Surrogate-model predictions

With ML-estimated r2SCAN+rVV10, we obtain for Fm$\bar{3}$m YSb(100) covered by P$\bar{3}$m1 Ta$_{2}$C(01$\bar{1}$1) a work of separation of 1.87 J/m².
With ML-estimated r2SCAN+rVV10, we obtain for R$\bar{3}$m PtCoO$_{2}$(01$\bar{1}$2) covered by P6$_{3}$/mmc MnAs(10$\bar{1}$0) a work of separation of 1.53 J/m².
Calculations on Pnma BaI$_{2}$(100) covered by Fm$\bar{3}$m TiN(100) with ML-estimated r2SCAN+rVV10 (remark: this method failed a lab check: work of separation) yield a work of separation of 0.37 J/m².
With ML-estimated r2SCAN+rVV10, we obtain for P4$_{2}$/mnm TiO$_{2}$(101) covered by P6$_{3}$/mmc Ti$_{2}$AlC(0001) (remark: this method failed a lab check: work of separation) a work of separation of 3.65 J/m².
Calculations on I4$_{1}$md NbAs(101) covered by Cmcm CaTi$_{2}$O$_{4}$(001) with ML-estimated r2SCAN+rVV10 yield a work of separation of 1.69 J/m².
With ML-estimated r2SCAN+rVV10, we obtain for I$\bar{4}$ Ti$_{3}$Ge(101) covered by P6/mmm AlB$_{2}$(0001) a work of separation of 4.71 J/m².
Calculations on Pm$\bar{3}$n V$_{3}$Si(110) covered by Pm$\bar{3}$m TiRu(110) with ML-estimated r2SCAN+rVV10 yield a work of separation of 4.53 J/m².
With ML-estimated r2SCAN+rVV10, we obtain for R3m CsGeI$_{3}$(11$\bar{2}$0) covered by P2$_{1}$/c As$_{2}$Se$_{3}$(010) a work of separation of 0.21 J/m².
With ML-estimated r2SCAN+rVV10, we obtain for Al(111) on HfC(001) (rock salt structure) (remark: this method has passed no lab check, and failed one on pairs that react) a work of separation of 2.33 J/m².
With ML-estimated r2SCAN+rVV10, we obtain for P6$_{3}$/mmc Pt$_{2}$Si$_{3}$(0001) covered by Pm$\bar{3}$m YB$_{6}$(111) a work of separation of 2.06 J/m².
With ML-estimated r2SCAN+rVV10, we obtain for P4/mmm PdHg(110) on Fm-3m Ag(100) a work of separation of 2.05 J/m².
Calculations on Pm$\bar{3}$n V$_{3}$Sb(100) covered by I4/mmm HfH$_{2}$(112) with ML-estimated r2SCAN+rVV10 yield a work of separation of 3.53 J/m².
Calculations on Im-3m Ta(110) on I4/mmm Y2BiO2(103) with ML-estimated r2SCAN+rVV10 yield a work of separation of 2.29 J/m².
With ML-estimated r2SCAN+rVV10, we obtain for P4/mmm MnIr(101) covered by I4/mcm V$_{5}$Si$_{3}$(101) a work of separation of 4.19 J/m².
With ML-estimated r2SCAN+rVV10, we obtain for P42/ncm AuI(001) on P63/mmc MoS2(0001) a work of separation of 0.24 J/m².
Calculations on Fd$\bar{3}$m LaPt$_{2}$(110) covered by Im$\bar{3}$m Mo(100) with ML-estimated r2SCAN+rVV10 yield a work of separation of 3.61 J/m².